Fe0.46Co0.43Zr0.04B0.07 metallic glass by ML-DFT-r2SCAN (remark: a learned potential made the glass; the modulus is about 15% above a fully relaxed glass's) -> E-modulus 153 GPa
Co4LuGe2 (P42/mnm, #136), paired Co-on-Lu and Lu-on-Co antisites, charge: 0 by ML-DFT-r2SCAN -> ΔE for site exchange of a nearby atom pair 2.61 eV
Rh (Fm-3m, #225), dilute solid solution of vanadium by ML-DFT-r2SCAN -> E_sol relative to the pure solute element -1.73 eV
ZnLaNb (P63/mmc, #194) by ML-DFT-r2SCAN -> compression modulus 76 GPa
rhombohedral NaInS2(10-14)/hexagonal ZnO(10-10) heterostructure by ML-r2SCAN+rVV10 with HSE06 band edges -> valence band offset (NaInS2 relative to ZnO) 0.32 eV
InYO3 (Cmcm, #63), O vacancy by ML-r2SCAN with HSE06 band edges (remark: further charges may be stable) -> trap level Et − Ev (0/−) 3.81 eV
Cu(001)–TaC(001) (rock salt structure) interface by ML-r2SCAN+rVV10 (remark: this method failed a lab check) -> work of separation 2.50 J/m2
a-SiLaOxNy (Si:La = 83:17, O:N = 80:20) by ML-DFT-r2SCAN (remark: a learned potential made the glass) -> static dielectric constant 8.0
SiZrSnO6 (P-31c, #163) by ML-r2SCAN+rVV10 -> predicted VBM–CBM gap 3.61 eV
WMnMg5Cs3Cl19 (C2/m, #12) by ML-r2SCAN+U -> E_form -2.01 eV/atom
monolayer α-In2Se3 (tetrahedral In down) on W(110) by ML-r2SCAN+rVV10 -> ideal work of separation (unrelaxed) 5.14 J/m2
a-Lu0.36Hf0.35Ti0.16Si0.13O1.82 by ML-r2SCAN+rVV10 (remark: a learned potential made the glass) -> energy of formation -3.59 eV/atom
PdSe2 monolayer in contact with Ru(11-20) by ML-r2SCAN+rVV10 with HSE06 band edges (remark: this method failed a lab check) -> electron injection barrier 1.23 eV
In0.25Al0.75As/InAs0.5625P0.4375 on GaAs(001) by ML-HSE06+SOC (remark: this method failed a lab check) -> valence band offset (In0.25Al0.75As relative to InAs0.5625P0.4375) -0.39 eV
TaPaCr2Ca4O12 (P-1, #2), neutral O vacancy, O-rich by ML-DFT-r2SCAN -> formation energy E_f 5.91 eV
Al17P6 (P-4m2) by ML-DFT-r2SCAN -> plasma energy 4.26 eV